This document contains no calculations or measurements, only machine-learned estimates of what each named method would give. Some random noise has been added.

Surrogate HSE06 predicts the total vacancy-dopant binding energy for the vacancy-dopant cluster NZnV in Si (Fd-3m) (remark: all defects neutral) to be 4.2 eV.
The surrogate HSE06 result for the pair binding energy (energy of the isolated neutral defects minus that of the neutral pair) of the nearest-neighbour pair of substitutional Li on the Ge site and interstitial Nb in germanium is about 2.68 eV.
With surrogate HSE06, the defect-pair binding energy (all species neutral, positive for attraction) for substitutional Al directly beside Sn occupying one Ge site in Ge is -0.2 eV.
Next is the 1NN complex of the Se_Si substitutional defect with an extra Fe atom between lattice sites in SiGe (remark: all defects neutral), where surrogate HSE06 puts the defect-pair binding energy at about 0.9 eV.
Question: For a cluster of one S and three Te substituted next to a vacancy in Si (Fd-3m), what is the total binding energy (fully separated minus clustered, neutral charge states throughout) in surrogate HSE06? Answer: about 10.9 eV.
Note that the surrogate HSE06 interstitial trapping energy (energy before capture minus energy after, neutral charge states throughout) for a single H interstitial held at a vacancy whose nearest neighbours include three Te in Si is about 2.7 eV.
We consider the Ti interstitial as a nearest neighbour of Cu on a host lattice site in Ge (Fd-3m), for which the surrogate HSE06 pair binding energy (neutral charge states, negative if unbound) is about 2.23 eV.
For Mn occupying one Si site immediately neighbouring a substitutional Cd atom in Si (Fd-3m), the pair binding strength (energy by which the neutral pair lies below its separate neutral constituents) at the surrogate HSE06 level of theory is 0.49 eV.
As for interstitial vanadium as a nearest neighbour of the Li_i defect in Ge, the neutral-state binding energy with surrogate HSE06 comes out at 0.8 eV.
In the surrogate HSE06 description of an extra B atom between lattice sites in the first coordination shell of substitutional Zr on the Ge site in SiGe (F-43m) (remark: all defects neutral), the pairwise binding energy is 1.50 eV.
For the capture energy (drop in energy on adding one neutral interstitial to the neutral cluster) for Si containing one H atom in an interstitial position attached to a single SeV defect, the surrogate HSE06 value is 2.41 eV.
